Machine-learning estimates, not calculations

Y2O3 [Ia-3], Na migration by the interstitial mechanism, bixbyite, charge +1
functional: surrogate DFT (r2SCAN)
migration barrier: 1.33 eV

AsGa, V<sub>As</sub>-mediated I<sub>As</sub> diffusion, q = +1
functional: estimated hybrid DFT (HSE06)
migration barrier: 2.88 eV

3C-CSi, V<sub>Si</sub>-mediated Nb<sub>Si</sub> diffusion, q = 0
functional: surrogate DFT (r2SCAN)
migration barrier: 5.08 eV

TeZn, V<sub>Zn</sub>-mediated Ge<sub>Zn</sub> diffusion, q = -2
functional: surrogate hybrid DFT (HSE06)
migration barrier: 1.61 eV

ZnSe [F-43m], Ta migration by the interstitial mechanism, zinc-blende, charge +3
functional: ML-estimated DFT (r2SCAN)
migration barrier: 1.32 eV

OZn, Re hopping between interstitial positions, q = +4
functional: ML-DFT (r2SCAN)
migration barrier: 1.39 eV

SiGe [F-43m], Cr migration by the interstitial mechanism, ordered zinc-blende, charge +3
functional: ML-estimated hybrid DFT (HSE06)
migration barrier: 1.21 eV

TiO2 [P42/mnm], Fe migration by the vacancy mechanism, rutile, on Ti's site, paired with a vacancy of Ti, charge -3
functional: ML-predicted DFT (r2SCAN)
migration barrier: 1.91 eV

NiSi [Pnma], Mo migration by the vacancy mechanism, orthorhombic, on Si's site, paired with a vacancy of Si
functional: ML-estimated DFT (r2SCAN)
migration barrier: 1.73 eV

bixbyite O<sub>3</sub>Sc<sub>2</sub>, V<sub>Sc</sub>-mediated Be<sub>Sc</sub> diffusion, q = -4
functional: ML-predicted DFT (r2SCAN)
migration barrier: 2.02 eV

GaP, N hopping between interstitial positions, q = -1
functional: surrogate hybrid DFT (HSE06)
migration barrier: 1.57 eV

YF3 [Pnma], W migration by the interstitial mechanism, orthorhombic, charge +3
functional: surrogate DFT (r2SCAN)
migration barrier: 2.06 eV